Machine-learning estimates, not calculations

Task: estimate the surrogate r2SCAN+rVV10 result for the Ti2AlN(0001) [P63/mmc]/GeO2(101) [P42/mnm] interface (remark: this method failed a lab check: work of separation).
Answer: ideal work of separation (W_sep) 5.6 J/m2

Q: What does surrogate r2SCAN+rVV10 give for the BeO(11-20) [P63mc]/MgV2O6(001) [C2/m] interface?
A: The ideal work of separation (W_sep) is 1.21 J/m2.